| crystal | space group | method | in-plane (ab) electron effective mass [m₀] |
|---|---|---|---|
| Na$_2$CsCrCl$_6$ | R$\bar{3}$ | ML-r²SCAN+rVV10 | 7.6 |